Surrogate-model predictions

## Pm-3m Ti3AlC(100) on I41/amd Sn(110)
ML-r2SCAN+rVV10 results
work of separation: 2.33 J/m²

## cubic K₂S(111) deposited on cubic KCl(110)
ML-r2SCAN+rVV10 results
work of separation: 0.27 J/m²

## cubic ScAl₃(111) deposited on cubic GaAs(110)
ML-r2SCAN+rVV10 results
remark: this method failed a lab check: work of separation
work of separation: 1.43 J/m²

## cubic PtSn₂(110) deposited on tetragonal Pt₃Ge(112)
ML-r2SCAN+rVV10 results
work of separation: 2.43 J/m²